InAlP (In content 37.5%)/Hg0.0625Cd0.8125Mg0.125S0.8125Se0.1875 heterojunction grown on InP(001) by ML-HSE06 + SOC (remark: this method failed a lab check) => electron barrier from the first layer into the second -0.55 eV
SiGe (Ge content 71.875%)/Ge heterojunction grown on GaAs(001) by ML-HSE06 + SOC (remark: this method failed a lab check) => electron barrier from the first layer into the second 0.06 eV
AlAs/AlAs0.1875Sb0.8125 on In0.375Ga0.625As(001) by ML-HSE06 + SOC (remark: this method failed a lab check) => electron barrier from the first layer into the second 0.19 eV
In0.375Ga0.625As0.5625P0.4375/GaAs0.8125P0.1875 on GaAs(001) by ML-HSE06 + SOC (remark: this method failed a lab check) => electron barrier from the first layer into the second 0.19 eV
In0.125Ga0.875As0.625P0.375/In0.75Ga0.25As0.875P0.125 heterojunction grown on Ge(110) by ML-HSE06 + SOC (remark: this method failed a lab check) => electron barrier from the first layer into the second -0.44 eV
InGaAs (In content 81.25%)/InAlAs (In content 56.25%) heterojunction grown on InAs(110) by ML-HSE06 + SOC (remark: this method failed a lab check) => electron barrier from the first layer into the second 0.45 eV
Si0.8125Ge0.0625Sn0.125/SiGe (Ge content 37.5%) heterojunction grown on Si0.25Ge0.75(001) by ML-HSE06 + SOC (remark: this method failed a lab check) => electron barrier from the first layer into the second -0.02 eV
In0.8125Ga0.1875As0.6875P0.3125/Hg0.4375Mg0.5625S0.1875Se0.8125 heterojunction grown on InP(001) by ML-HSE06 + SOC (remark: this method failed a lab check) => electron barrier from the first layer into the second 0.05 eV
AlGaP (Al content 31.25%)/MgS heterojunction grown on GaP(110) by ML-HSE06 + SOC (remark: this method failed a lab check) => electron barrier from the first layer into the second 0.18 eV
Al0.0625Ga0.9375As0.0625Sb0.9375/AlGaAs (Al content 43.75%) heterojunction grown on Ge(110) by ML-HSE06 + SOC (remark: this method failed a lab check) => electron barrier from the first layer into the second 0.38 eV
InGaAs (In content 56.25%)/Al0.75Ga0.25As0.4375Sb0.5625 heterojunction grown on InP(001) by ML-HSE06 + SOC (remark: this method failed a lab check) => electron barrier from the first layer into the second 1.02 eV
Si/Si0.125Ge0.84375Sn0.03125 on GaP(001) by ML-HSE06 + SOC (remark: this method failed a lab check) => electron barrier from the first layer into the second 0.31 eV